Surrogate-model predictions

With ML-predicted r²SCAN+rVV10, we obtain for Pnma NiSi(001) on P42/mnm MoO2(001) a work of separation of 2.47 J/m^2.
Calculations on P63mc ZnO(0001)A on Fd-3m Si(111) with ML-predicted r²SCAN+rVV10 yield a work of separation of 2.75 J/m^2.